Calculated results with some random noise added

compound & symmetry & case & method & remark & result \\
\hline
α-alumina & R$\bar{3}$c, #167 & substitutional C on the O site next to substitutional Ti on the Al site & approximate HSE06 & C_O–Ti_Al(+7) may not be converged; C_O–Ti_Al(+5) may not be converged; the host may rearrange around C_O–Ti_Al(+7) & transition level above valence band (+7/+5) 1.19 eV \\
monoclinic hafnium oxide & - & substitutional N on the O site next to substitutional N on the O site & approximate HSE06 & - & binding energy (positive if they attract) (N_O(0) + N_O(+2) → N_O–N_O(+2)) 3.36 eV \\